Compound  Symmetry  System  Theory  Remark  Result
ML platinum disulfide/cadmium (10-10) interface  -  -  ML-r²SCAN+rVV10  -  Wad (unrelaxed) 0.51 J/m^2
In0.5625Ga0.4375As/InAs0.5P0.25Sb0.25 heterojunction, (001) orientation, at the in-plane lattice constant of InP  -  -  ML-HSE06 + spin-orbit coupling  this method failed a lab check  conduction-band offset (second layer minus the first layer) 0.03 eV
amorphous Sn83In11Mo6 oxide  -  -  ML-r²SCAN with HSE06's shift  a learned potential made the glass; this method failed a lab check  estimated band gap energy by the Tauc method 2.51 eV
Ra2Tl2O5  Cmce  (100) surface  ML-DFT-r2SCAN  -  surface energy γ 0.52 J/m^2
Ca3Cd3Cu2C3 (calcium cadmium copper carbide)  P1  -  ML-DFT-r2SCAN  -  K0 58 GPa
AlInN2 (100) [wurtzite (11-20)] on a tungsten diboride (0001) substrate  -  -  ML-r²SCAN+rVV10  this method failed a lab check  interface separation energy 3.73 J/m^2
Fm-3m Au(110) on P42/mnm SnO2(100)  -  -  ML-r²SCAN+rVV10 with HSE06 band edges  this method failed a lab check  electron Schottky barrier -0.20 eV
Ca3U4InAu8 intermetallic  P-31m  -  ML-DFT-r2SCAN  -  bulk resistivity at room temperature 102 micro-ohm cm
HfRhSn intermetallic  Pnma  -  ML-DFT-PBEsol  -  G-modulus 43.9 GPa
Ta2PdPt  Cmmm  -  ML-DFT-r2SCAN  -  formation energy from the elements -0.51 eV per atom
BaPdS2 (110)/aluminum phosphide (110) interface  -  -  ML-r²SCAN+rVV10 with HSE06 band edges  -  valence-band offset (film minus the substrate) 0.33 eV
Ga17BiLa6Ca6O6S36  P1  -  ML-DFT-HSE06  -  estimated electronic band gap 3.21 eV